ZrVSi deposited on GaAs(110)
functional: ML-DFT-r2SCAN
interface energy: 0.3 J/m²